(Ta2O5)0.227(ZrO2)0.393(HfO2)0.38 glass; ML-r²SCAN with HSE06's shift (remark: a learned potential made the glass; this method failed a lab check); predicted Tauc gap: 4.86 eV
As2Te3(100) (C2/m) with a TiSb2(101) (I4/mcm) overlayer; ML-r²SCAN+rVV10 (remark: this method failed a lab check); separation work: 0.63 J/m2